Throughout this document, values are a machine-learned model's estimates of what the named functional would produce, not calculations or measurements. Some random noise has been added.

When the Bi_Si substitutional defect sitting between the NbS (relaxed from COD 1539266) film and the Si(001) surface (remark: an idealized interface) is treated with ML-estimated r2SCAN, the minimum segregation energy (interface minus semiconductor interior, at the most favourable site) is about -1.78 eV.
ML-estimated HSE06 binding energy (cost of moving the two defects far apart, all species neutral) for the nearest-neighbour pair of Sr at a site normally held by Ge and the W_i defect in germanium: about 2.0 eV.
This section concerns interstitial vanadium at the plane of contact between Pt3Si and SiGe(001) (remark: an idealized interface), whose solute segregation energy (energy with the dopant at its preferred interface site less that with it in the semiconductor) in ML-estimated r2SCAN is -2.5 eV.
ML-estimated r2SCAN puts the segregation energy (best interface site versus semiconductor bulk, negative values favour pile-up) for C on the Si sublattice at the interface of Ta5B6 (relaxed from COD 1511648) on Si(110) (remark: an idealized interface) at -0.6 eV.
In ML-estimated HSE06, the pair binding energy (energy of the isolated neutral defects minus that of the neutral pair) associated with Hf0.5Zr0.5O2 in hafnia's polar orthorhombic form, with Hf and Zr in alternate (001) planes containing Sr substituting for Zr and substitutional W on the Hf site as nearest neighbours is 1.79 eV.
